Estimates, from a fitted model

ML-estimated volume per atom [Å³]:
Zn4AgAs2P3O15 = 12.99
Rb7NbP4 = 35.3
Nd2NaOsN6 = 13.54
H23C22ClO4 = 9.68
ordered CaTe0.5S0.5 = 27.5
CaGaNi = 18.99
CsY2Ag3Te5 = 31.1
MnV2O5.97Se0.03 = 11.45